Estimates for ideal, clean interfaces

[ML-predicted r2SCAN+rVV10] Pmc21 ScAlN2(110) [wurtzite (10-10)] deposited on R-3m NaInSe2(10-14): work of separation = 0.8 J/m²